# Output of a DFT surrogate for real and hypothetical materials

According to ML-r2SCAN with HSE06 band edges, an IrO2 contact on AlN (10-10) (remark: this method failed a lab check) has an n-type Schottky barrier height of 3.71 eV.
At the ML-DFT (r2SCAN) level, cubic ordered Mg0.5Zn0.5Ag (Fm-3m) shows a room-temperature resistivity of 4.7 μΩ·cm.
According to ML-r2SCAN on a learned potential's paths, Cu_i migration in hexagonal CuGd3GeS7 (P63) (ion charge: 1, path: the easiest) has a migration barrier E_m of 0.27 eV.
At the ML-r2SCAN, quasi-harmonic to first order level, triclinic CoZr2P (P1) shows an average linear CTE at 300 K (r2SCAN) of 8.4 10⁻⁶/K.
At the ML-r2SCAN+rVV10 level, Ta-Ba-Nb-O glass (cation ratio Ta:Ba:Nb = 73:19:8) (remark: a learned potential made the glass) shows a ΔE_form of -3.11 eV per atom.
According to ML-r2SCAN+rVV10, the Sb–O antisite pair in triclinic C14H28Co3Sb6O20P4 (P-1) (charge: 0) has a ΔE for site exchange of a nearby atom pair of 3.94 eV.
At the ML-DFT (r2SCAN) level, Cr3Si on AlGaAs2(110) shows an interfacial energy σ of 2.14 J/m^2.
At the ML-r2SCAN with HSE06's shift level, amorphous Hf74Si26 oxynitride with 32% N (remark: a learned potential made the glass; this method failed a lab check) shows an estimated optical band gap E_g from the Tauc plot of 3.91 eV.